Calculated results with some random noise added

| crystal | space group | case | theory | remark | result |
|---|---|---|---|---|---|
| Ge | Fd-3m | In migration by the interstitial mechanism, diamond-cubic, charge +1 | approximate HSE06 | - | diffusion barrier (in all three dimensions) 1.35 eV |
| BAs | F-43m | Ti migration by the vacancy mechanism, zinc-blende, on B's site, paired with a vacancy of B, charge -2 | approximate HSE06 | In r2SCAN, at the lowest form, the triplet lies only +0.22 eV from the closed shell before it relaxes, and it has a path only in the smaller cell | migration barrier (in all three dimensions) 3.84 eV |
| CaF2 | Fm-3m | vacancy-mediated O_F (V_F partner) [0], fluorite-type | approximate HSE06 | - | migration barrier (in all three dimensions) 1.04 eV |
| HfO2 | P21/c | Ti_Hf + V_Hf complex in charge state -4, monoclinic | approximate r2SCAN | - | migration energy (along [0 0 1]) 2.19 eV |
| SiC | P63mc | O_int in charge state -2, 4H | approximate r2SCAN | - | rate-limiting migration barrier (within the (0 0 1) plane) 3.32 eV |
| Rh | Fm-3m | Co migration by the vacancy mechanism, fcc, on Rh's site, paired with a vacancy of Rh | approximate r2SCAN | - | energy barrier for diffusion (excluding formation) (in all three dimensions) 1.79 eV |
| Si | - | Zr_i with charge 0, diamond-cubic, unpaired electrons: 2 | approximate r2SCAN | At the lowest form or the saddle a carrier is only weakly bound, and spreads over much of the supercell | energy barrier for diffusion (excluding formation) (in all three dimensions) 2.47 eV |
| monoclinic ZrO2 | - | Sn_Zr–V_Zr pair, q = -4 | approximate HSE06 | - | migration barrier (along [0 0 1]) 2.52 eV |